Estimates, from a fitted model

# ML-estimated lattice constant a [Å]
tetragonal Ru0.6Co0.4O2 (P4_2/mnm, #136), 4.504
cubic Er0.99Gd0.01H2 (Fm-3m, #225), 5.469
tetragonal Ga0.032Ti0.768Zr0.274Al0.926 (P4/mmm, #123), 3.466
trigonal Zn2BH8Pd4I2O3 (P321, #150), 7.77
tetragonal Li0.92Sc0.9Zr0.08O2 (I4_1/amd, #141), 5.045
hexagonal Nb2GaRu3 (P6_3/mmc, #194), 4.518
cubic Ga0.9Al0.1Ta4Se8 (F-43m, #216), 10.81
tetragonal BaRu1.025In0.06Ni0.785As2 (I4/mmm, #139), 4.128
cubic Rb4SiTe4 (P-43n, #218), 12.62
TbOs4As12 (Im-3), 8.40
cubic TiMgRh2 (Fm-3m, #225), 6.199
hexagonal LiI0.9Br0.1 (P6_3mc, #186), 6.207
tetragonal Nb2ErSi2 (I4/mmm, #139), 4.875
cubic K3ScCl6 (Fm-3m, #225), 10.45
hexagonal RbSrPdS3F (P-6m2, #187), 6.046
tetragonal Fe10ErTi2 (I4/mmm, #139), 7.57
cubic Sm3SnSb (Pm-3m, #221), 5.674
trigonal Sb2Pd3S8 (P-3m1, #164), 7.14
hexagonal BMnNb (P-62m, #189), 5.840
cubic SrAu4Ge12 (Im-3, #204), 8.47
SrGaGeH (P3m1), 4.232
KSr2Cu2F9 (R-3m), 6.75
trigonal HfI2O6F2 (P-3m1, #164), 6.63
CsTmCl3 (Pm-3m), 5.654
Y12Co6In (Im-3), 9.80
Ti0.942Fe1.902V0.1092Mo0.0468 (P63/mmc), 5.051
tetragonal Tb2CdSi2 (P4/mbm, #127), 7.15
tetragonal Ti1.94Hf0.06Cu (I4/mmm, #139), 3.007
Ce3Co4Si11.99In1.01 (Pm-3n), 7.49
Sr3Al2Ge4O14 (P321), 9.15
HoInIr2 (Fm-3m), 6.37
tetragonal ordered Sr0.6Ca0.4 (P4_2/mnm, #136), 7.40